Neural-network predictions for real and hypothetical materials (not simulated directly)

SrMn2AsN2 in P-1, neutral Sr-site vacancy, Sr-rich
functional: ML-r²SCAN
formation energy E_f: 4.13 eV

AuNbInGaTe4 in I-4, neutral Te-site vacancy, Te-rich
functional: ML-HSE06
formation energy E_f: 2.44 eV

Sc2Pd2In in P4/mbm, neutral Pd-site vacancy, Pd-rich
functional: ML-r²SCAN
formation energy E_f: 1.82 eV

MgCoSi2O6 in C2/c, neutral O-site vacancy, O-rich
functional: ML-r²SCAN+U
formation energy E_f: 6.01 eV

GaTa4O8 in Cm, neutral O-site vacancy, O-rich
functional: ML-r²SCAN
formation energy E_f: 5.42 eV

Zr5GaAg3 in P63/mcm, neutral Ag-site vacancy, Ag-rich
functional: ML-r²SCAN
formation energy E_f: 1.64 eV

Cs3AlTi2O7 in C2/c, neutral O-site vacancy, O-rich
functional: ML-r²SCAN
formation energy E_f: 5.97 eV

HfZr2N4 in Pnma, neutral N-site vacancy, N-rich
functional: ML-r²SCAN
formation energy E_f: 2.02 eV

Nb2MoTe4 in P-3, neutral Nb-site vacancy, Nb-rich
functional: ML-r²SCAN
formation energy E_f: 1.64 eV

NaSnO(NbO4) in Pna21, neutral O-site vacancy, O-rich
functional: ML-HSE06
formation energy E_f: 3.86 eV

TiV2Au in Immm, neutral Ti vacancy, Ti-rich
functional: ML-r²SCAN
formation energy E_f: 2.73 eV

Ca2CrRe2O12 in Pba2, neutral O-site vacancy, O-rich
functional: ML-r²SCAN
formation energy E_f: 2.68 eV

ThHfTi2C4 in R3m, neutral C vacancy, C-rich
functional: ML-r²SCAN
formation energy E_f: -0.17 eV

NaLi15O8 in F-43m, neutral O vacancy, O-rich
functional: ML-HSE06
formation energy E_f: 6.65 eV

CuGa2Ge2O7F2 in Pnma, neutral Ge-site vacancy, Ge-rich
functional: ML-r²SCAN
formation energy E_f: 9.81 eV

BaCuP in I41md, neutral P-site vacancy, P-rich
functional: ML-r²SCAN
formation energy E_f: 3.18 eV